Compound & Space group & Case & Theory & Remark & Result \\
\hline
KPrO₂(0001) on top of Cs₂SnCl₆(111) & - & - & ML-r2SCAN+rVV10 & this method failed a lab check & work of separation (WoS) 0.36 J/m² \\
trigonal Ta₃MnSn₄Au₉ & P3m1, No. 156 & - & ML-r2SCAN & without LO-TO splitting & highest optical phonon frequency at Γ 191 cm^-1 \\
tetragonal Ca₂RhPd₃Ge₄ & P-4m2, No. 115 & (100)-oriented surface & ML-r2SCAN & - & γ_surf 1.03 J/m² \\
orthorhombic FeNi₂Au & Pmmm, No. 47 & - & ML-r2SCAN, quasi-harmonic to first order & - & mean linear thermal expansion coefficient at 300 K from r2SCAN 12.8 ppm/°C \\
La₃Sn₇ on ZnS(001) & - & - & ML-r2SCAN & - & interfacial energy γ -0.58 J/m² \\
W9SnGe2 & P4/mmm & - & ML-HSE06 & - & estimated E_gap 0.00 eV \\
F-43m LiZnN(110) on P-3m1 SrZn2As2(10-11) & - & - & ML-r2SCAN+rVV10 & this method failed a lab check & work of separation (WoS) 1.09 J/m² \\
amorphous In49Ga27Zn17Sn7 oxide & - & - & ML-r2SCAN+rVV10 & a learned potential made the glass & density (d) 6.29 g cm⁻³ \\
rhombohedral Ir₂BeGa & R-3m, No. 166 & - & ML-BEEF-vdW & - & E_f -0.46 eV per atom \\
tetragonal YScAu₄SnIn & P4/mmm, No. 123 & - & ML-r2SCAN & - & E_f -0.66 eV per atom \\
ZrNb12N & I4/mmm & - & ML-r2SCAN & - & E_f -0.21 eV per atom \\
triclinic Ba₂CrN₃ & P-1, No. 2 & - & ML-r2SCAN & - & m_e* 1.39 m₀ \\
trigonal Ti₂SnSe₆ & P-31m, No. 162 & - & ML-HSE06 & - & estimated E_gap 0.00 eV \\
Sr8P4Te3 & R-3m & - & ML-r2SCAN+rVV10 & - & estimated E_gap 0.67 eV \\
AlAs/In0.6875Al0.3125As on InAs(001) & - & - & ML-HSE06 + spin-orbit coupling & this method failed a lab check & E_v(AlAs) - E_v(In₀.₆₈₇₅Al₀.₃₁₂₅As) -0.11 eV \\
WB₂ on GaN(0001) & - & - & ML-r2SCAN & - & interfacial energy γ 1.23 J/m² \\
YCr2Ga20 & Fd-3m & Ga and Y on each other's sites, charge: 0 & ML-r2SCAN & - & swap energy ΔE_swap for two nearby atoms 1.33 eV \\
NiSi₂(111) on a LiH(100) substrate & - & - & ML-r2SCAN+rVV10 with HSE06 band edges & this method failed a lab check & n-type SBH 1.29 eV \\
W (tungsten) & - & Al in dilute solid solution & ML-r2SCAN & - & heat of solution with respect to the pure elemental solute 0.02 eV \\
ZrOs on diamond(111) & - & - & ML-r2SCAN & - & interfacial energy γ 2.98 J/m² \\
cubic CuSb & Pm-3m, No. 221 & - & ML-r2SCAN & - & plasma energy ħω_p 8.94 eV \\
a-HfSiO₄ with a crystalline Ir₃Zn overlayer & - & - & ML-r2SCAN & a learned potential made the glass; this method failed a lab check & effective work function 5.17 eV \\
rhombohedral Er₂AgAl₃ & R-3m, No. 166 & - & ML-r2SCAN & - & plasma energy ħω_p 4.63 eV \\
glassy Sb₀.₃₈Te₀.₃₄Ge₀.₂₈ & - & - & ML-r2SCAN+rVV10 & a learned potential made the glass & density (d) 5.80 g cm⁻³ \\